Machine-learning estimates, not calculations

We ran surrogate r2SCAN+rVV10 on monoclinic MoO2(100) on a RuP2(001) substrate (remark: this method failed a lab check: work of separation) and found that its work of separation (WoS) is 2.17 J/m².
We ran surrogate r2SCAN+rVV10 on Ta2C(10-10) on a NbRh3(100) substrate and found that its work of separation (WoS) is 5.75 J/m².
When Fd-3m HfMo2(100) on Pcca BiGaO3(001) is calculated with surrogate r2SCAN+rVV10 (remark: this method failed a lab check: work of separation), the work of separation (WoS) is 3.24 J/m².
When Sr4P2O(101) on a BaSiO3(001) substrate is calculated with surrogate r2SCAN+rVV10, the work of separation (WoS) is 0.83 J/m².